## Ga3 La2 Rh2 Ru2 Zn3 (No. 123)
ML-DFT-r2SCAN results
formation energy: -0.58 eV per atom

## cubic LiCl(100)/zircon-type ZrSiO$_4$(110) heterojunction
ML-r²SCAN+rVV10 with HSE06 band edges results
valence offset (film less substrate): 1.11 eV

## Ta$_2$PdSe$_7$ bilayer
ML-r²SCAN+rVV10 results
remark: this method failed a lab check
work of separation: 0.339 J/m²

## Ba1 H1 O2 Y1 (No. 74)
ML-DFT-r2SCAN results
shear modulus: 49 GPa

## Bi2 In1 Nd1 O6 (No. 14)
ML-DFT-r2SCAN results
remark: without LO-TO splitting
highest zone-center phonon: 580 cm⁻¹

## Hf1 Y1 Zn2 (No. 123)
ML-DFT-r2SCAN results
bulk modulus: 89 GPa

## NiZr on an a-HfSiO$_4$ substrate
ML-DFT-r2SCAN results
remark: a learned potential made the glass; this method failed a lab check
effective work function: 3.94 eV

## Hf4 Nb1 Ni4 P4 (No. 87)
ML-DFT-r2SCAN results
shear modulus: 106 GPa